Formula, Space group, Theory, ρλ [×10⁻¹⁶ Ω m²]
NbRh2B2C, P-6m2, ML-r2SCAN, 12
TaRh2B3, Pnma, ML-r2SCAN, 19
CaAu2MnSi, I-4m2, ML-r2SCAN, 19
MgFeP, Pnma, ML-r2SCAN, 37
CaCoCu3SiRu, Imm2, ML-r2SCAN, 22
La3Tl5, Cmcm, ML-r2SCAN, 31
CrTiSe4, P2/m, ML-r²SCAN+rVV10, 28
Zr2CdTl, P2_1/m, ML-r2SCAN, 19